Every entry in this file is a machine-learned estimate of what the listed functional would return, not a calculated or measured result. Some random noise has been added.

The binding energy Eb (neutral defects, > 0 is attractive) that ML-estimated HSE06 assigns to a H_P-B_i pair in 3C-gallium monophosphide is about 4.58 eV.
Turning to a pair made of P substituting for Ce and Bi substituting for Ce in ceria (cerium dioxide), the ML-estimated HSE06 Eb (positive if bound) for neutral defects amounts to about 2.82 eV.
Note on a nearest-neighbor Co_{B}–F_{N} pair in c-boron nitride: binding energy of the complex for neutral defects (positive means attraction) with ML-estimated HSE06 is 1.8 eV.
What does ML-estimated HSE06 give for the pair binding energy (energy cost of separating the pair) for neutral defects of a Br-on-O substitution next to an interstitial Zn atom in tetragonal SnO? about 0.03 eV.
For a N interstitial adjacent to substitutional Cu on the Zn site in cubic ZnTe (F-43m), the binding energy Eb (neutral defects, positive = bound) at the ML-estimated HSE06 level of theory is 0.8 eV.
We report the ML-estimated HSE06 binding energy (positive if they attract) (between neutral defects) for interstitial Ru complexed with Zn-site B in wurtzite zinc oxide (P63mc) as 0.8 eV.
With ML-estimated HSE06, the binding energy for As at a site normally held by S and a single P atom replacing Mo in adjacent positions in the 1L-MoS2 lattice (remark: all defects neutral) is about 1.0 eV.
The binding energy (neutral defects, isolated defects minus complex) that ML-estimated HSE06 assigns to calcium at the zirconium position paired with iron at the zirconium position in baddeleyite (ZrO₂) is about 0.6 eV.
Property: binding energy Eb (energy cost of separating the pair) for neutral defects; system: Se-site Sb complexed with Se-site Sb in ZnSe; ML-estimated HSE06 value: 0.8 eV.
We consider the Si-N pair (SiC–NC) in cubic diamond (C), for which the ML-estimated HSE06 binding energy of the complex (> 0 is attractive) for neutral pair from neutral constituents is about 1.9 eV.
